{"formula": "amorphous Pr0.8Be0.2O0.85N0.37 on top of GaN", "xc": "ML-r2SCAN with hybrid band edges", "remark": "a learned potential made the glass; this method failed a lab check; 4f levels left out", "electron barrier [eV]": 0.66}
{"formula": "Li3Sc5S8", "sg": "R-3m", "xc": "ML-HSE06", "estimated band gap [eV]": 0.00}
{"formula": "Na2Mg2O3", "sg": "R-3m", "case": "(0001) face", "xc": "ML-r2SCAN", "ionization energy [eV]": 2.05}
{"formula": "CeMg4Zn", "sg": "P31m", "xc": "ML-r2SCAN", "estimated band gap [eV]": 0.00}
{"formula": "KYb4InBi4", "sg": "P4/nmm", "xc": "ML-r2SCAN+rVV10", "bulk modulus [GPa]": 32.7}
{"formula": "ZnSnAsP", "sg": "Cc", "xc": "ML-r2SCAN+rVV10", "electron effective mass [electron masses]": 0.075}
{"formula": "Hf10Ga3Sb3", "sg": "P-62m", "case": "(10-10) face", "xc": "ML-RPBE", "adsorption energy of O by RPBE [eV]": -2.94}
{"formula": "Ta2VAu2", "sg": "I4/mmm", "xc": "ML-r2SCAN", "plasma frequency [eV]": 3.83}
{"formula": "CuAuGeSe3", "sg": "Pna2_1", "xc": "ML-r2SCAN+rVV10", "bulk modulus [GPa]": 43.6}
{"formula": "CeRhCd", "sg": "Cmcm", "case": "Rh–Ce antisite pair, charge: 0", "xc": "ML-r2SCAN", "energy to exchange two nearby atoms [eV]": 2.97}
{"formula": "61.3In2O3-38.7WO3 glass (mol%)", "xc": "ML-r2SCAN+rVV10", "remark": "a learned potential made the glass", "formation energy [eV/atom]": -1.94}
{"formula": "HfSc5VNiIr6", "sg": "Fmmm", "case": "(110) face", "xc": "ML-r2SCAN", "work function [eV]": 3.85}